Machine-learning estimates, not calculations

sphalerite (ZnS), Cu at an interstitial site directly beside the W-on-Zn substitution | estimated HSE06 | fixed-charge binding energy (q = +1) 0.5 eV